Estimates for ideal, clean interfaces

C2/m HgCdO2(11-1) on Fm-3m RbBr(100); estimated r2SCAN+rVV10; work of separation W_sep: 0.4 J/m^2
F4̄3m HfPdSn (110) covered by F4̄3m GaN (110); estimated r2SCAN+rVV10; work of separation W_sep: 2.7 J/m^2
P6₃/mmc Na₃P (101̄0) covered by P6₃/m Si₃N₄ (101̄0); estimated r2SCAN+rVV10; work of separation W_sep: 1 J/m^2
Fm-3m Ni(111) on P21/c Ag2SiS3(001); estimated r2SCAN+rVV10 (remark: this method failed a lab check: work of separation); work of separation W_sep: 1.3 J/m^2
P6₃/mmc Ru (0001) covered by Pm3̄m LaCd (111); estimated r2SCAN+rVV10; work of separation W_sep: 3.1 J/m^2
P6₃/mmc Ti₃Al (202̄1) covered by C2/m TaAs₂ (101̄); estimated r2SCAN+rVV10; work of separation W_sep: 3.4 J/m^2
Pmmn Cu3Sn(001) on Cmcm Al2TiO5(011); estimated r2SCAN+rVV10 (remark: this method failed a lab check: work of separation); work of separation W_sep: 0.4 J/m^2
R3̄ Pd₂₀Te₇ (112̄0) covered by Im3̄m W (110); estimated r2SCAN+rVV10; work of separation W_sep: 4.1 J/m^2